Crystal; Symmetry; Method; Longitudinal acoustic velocity [km s⁻¹]
ZrNbFe₃Si; P6₃/mmc; ML-r²SCAN; 6.34
Fe₃Ni₆Ag₃Pd₁₉Pt₄; P4/mmm; ML-r²SCAN; 4.71
NiCu₄Pd₃; I4/mmm; ML-r²SCAN; 4.88
CaY2Ag3; P-3m1; ML-r²SCAN; 3.88
Sc₆Al₂Co₅Pd₃Pt₃; R3̄m; ML-r²SCAN; 5.07
FePt₅Bi; P4/mmm; ML-r²SCAN; 3.85
ScCoZn₃; P2₁/m; ML-r²SCAN; 4.47
Y2Rh3Pt3; Pmmm; ML-r²SCAN; 4.73
La₃CrSi₆O₁₈; P312; ML-r²SCAN; 6.80
ReMg₂FeO₆; R3; ML-r²SCAN; 6.57
V₃Pt₂In₃; P6̄2m; ML-r²SCAN; 4.50
Th₃Ti₅Pd₆Ru₄; P4/mmm; ML-r²SCAN; 4.66
CuNiO₂; Cmme; ML-r²SCAN; 6.44
LaTa₂TiAu₂; P4/nmm; ML-r²SCAN; 3.72
TlCaN; P4/nmm; ML-r²SCAN; 3.47
ScCoPtGa; F-43m; ML-r²SCAN; 4.81